Approximate values from a learned model for materials that may not exist (not first-principles results):

Compound & Symmetry & Method & Effective mass of electrons [m₀] \\
\hline
monoclinic Br$_{2}$Cl$_{4}$K$_{2}$S & C2/c, #15 & ML-r²SCAN+rVV10 & 0.7 \\